Surrogate-model predictions for known or invented materials:

crystal, space group, theory, double refraction
pyrochlore cadmium pyroniobate, -, "ML-r2SCAN, of the electrons alone, at long wavelengths", 0.000
Na3La2(BO3)3, Amm2, "ML-r2SCANh, of the electrons alone, at long wavelengths", 0.033